A fitted model's guesses (not first-principles results):

compound  symmetry  system  method  remark  result
Nb10AlZn14GaIr2  P3m1  -  ML-r2SCAN  -  enthalpy of formation -0.26 eV per atom
Cs2K3NiAs2  P63/mmc  -  ML-r²SCAN+rVV10  -  enthalpy of formation -0.39 eV per atom
interface between RhIn and AlAs(001)  -  -  ML-r²SCAN with HSE06 band edges  this method failed a lab check  electron injection barrier 0.97 eV
RbLiBaCaH6  F-43m  -  ML-HSE06  -  predicted band gap 3.54 eV
Pd2SiSe4  P21/c  -  ML-r2SCAN  -  predicted band gap 1.05 eV
Sc2Pt2Sn  C2/c  Sc migration by the interstitial mechanism, path: the easiest  ML-r²SCAN on a learned potential's paths  -  migration energy 0.81 eV
monoclinic Ni5Ge3(001) grown on tetragonal NbP(103)  -  -  ML-r²SCAN+rVV10  this method failed a lab check  separation work 2.92 J/m2
Mg8RuGe2  C2/m  -  ML-r2SCAN  -  bulk elastic modulus 56 GPa
Cs2NiO3  Cmce  -  ML-r2SCAN  without LO-TO splitting  highest phonon wavenumber at q = 0 (without LO–TO splitting) 744 cm⁻¹
Gd2YTlGa2Fe  Cmcm  -  ML-r2SCAN  -  predicted band gap 0.00 eV
interface between ScCo and Ga2AsP(110)  -  -  ML-r²SCAN with HSE06 band edges  this method failed a lab check  electron injection barrier 0.82 eV
Mn  P63/mmc  silver dissolved at low concentration  ML-r2SCAN  -  E_sol relative to the pure solute element 0.45 eV